VNi3(101) (I4/mmm) grown on Al2O3(0001) (R-3c); ML-r2SCAN+rVV10; potential step due to the interface dipole 1.1 eV
K2Ba2HfZr3F22 (space group #146); ML-r²SCAN; strongest infrared line wavenumber 451 cm-1